Crystal, Symmetry, Theory, Largest local spin moment inside an integration sphere [μB]
CoSc3Sb2, Pnma, ML-DFT-r2SCAN, 0.9
Al3MnZr2, P63/mmc, ML-DFT-r2SCAN, 3.5
RuBi3C2O10, P-1, ML-r2SCAN+rVV10, 0.7
NiCuF4, P21/c, ML-r2SCAN+U, 1.8
Mn2Sc2Si2C, I4/mmm, ML-DFT-r2SCAN, 2.3
HfOs2Ni9, P4/mmm, ML-DFT-r2SCAN, 1.0
Y2Eu, P-3m1, ML-DFT-r2SCAN, 6.8
NiSi2TeO6, P-1, ML-r2SCAN+U, 1.7
Ru3Ni3Ti2, Pmmm, ML-DFT-r2SCAN, 0.5
Bi3Ag7Zn3Ce3Ca2, P1, ML-DFT-r2SCAN, 1.1
Al2NiTeO6, C2/c, ML-r2SCAN+U, 1.7
NiCu9Ti10Hf, P1, ML-DFT-r2SCAN, 0.7
RbNi(OCN)3, P21/c, ML-DFT-r2SCAN, 1.7
Mn2Ta4Si5, Ibam, ML-DFT-r2SCAN, 2.6
SrNiO4, P-1, ML-r2SCAN+U, 0.9
Zr2FeCoIr2Ag2, P-4m2, ML-DFT-r2SCAN, 2.8
Ga3Co2La, Cmcm, ML-DFT-r2SCAN, 1.3
CrAgK2S4, Fddd, ML-r2SCAN+rVV10, 0.9
Cu3Mn4Ti2, C2/m, ML-DFT-r2SCAN, 3.5
Ru2MnAs, Fm-3m, ML-DFT-r2SCAN, 3.7
BaAlIrO6, P-31c, ML-DFT-r2SCAN, 0.7
MnAsF4, I41/amd, ML-r2SCAN+U, 4.2
NiCoBaSb2, I-4m2, ML-DFT-r2SCAN, 1.7
O2FeGa3, P63/mmc, ML-DFT-r2SCAN, 2.6